A fitted model's guesses:

According to ML-r²SCAN+rVV10, the ScB₂(10−11)/Tl(0001) interface (remark: this method failed a lab check) has a work of separation of 1.40 J m-2. At the ML-r²SCAN+rVV10 level, the TiO2-terminated BaTiO₃(001)/Nb(110) interface (remark: this method failed a lab check) shows a work of separation of 2.96 J m-2. At the ML-r²SCAN+rVV10 level, the NbSi₂(11−21)/Au(111) interface (remark: this method failed a lab check) shows a work of separation of 2.58 J m-2. At the ML-r²SCAN+rVV10 level, Tl(0001) on Ti-ended Ti2SnC(0001) (211 MAX structure) (remark: this method failed a lab check) shows a work of separation of 2.46 J m-2. At the ML-r²SCAN+rVV10 level, the Si-terminated La₂SiO₅(010)/Sn(100) interface (remark: this method failed a lab check) shows a work of separation of 0.54 J m-2. At the ML-r²SCAN+rVV10 level, Ba(110) on KBr(110) (rock salt structure) (remark: this method failed a lab check) shows a work of separation of 0.33 J m-2. According to ML-r²SCAN+rVV10, the NaTaO₃(001)/Pt(001) interface (remark: this method failed a lab check) has a work of separation of 1.17 J m-2. According to ML-r²SCAN+rVV10, the Ti-terminated Ti₂AlC(0001)/Ni(001) interface (remark: this method failed a lab check) has a work of separation of 5.63 J m-2. At the ML-r²SCAN+rVV10 level, Pt3Sn(111) on Mo2C(110) (ζ-Fe2N structure) (remark: this method failed a lab check) shows a work of separation of 3.82 J m-2. At the ML-r²SCAN+rVV10 level, the Al-terminated AlB₂(10−14)/CuAu(101) interface (remark: this method failed a lab check) shows a work of separation of 2.48 J m-2. According to ML-r²SCAN+rVV10, the Sr-terminated SrMoO₃(001)/Pt(001) interface (remark: this method failed a lab check) has a work of separation of 2.02 J m-2. At the ML-r²SCAN+rVV10 level, the VC(110)/Co(0001) interface (remark: this method failed a lab check) shows a work of separation of 4.72 J m-2.